Surrogate-model predictions

formula & method & work of separation [J/m²] \\
\hline
tetragonal ZnGa$_2$S$_4$ (100) on pyrochlore Ca$_2$Ta$_2$O$_7$ (100) & surrogate r2SCAN+rVV10 & 1.1 \\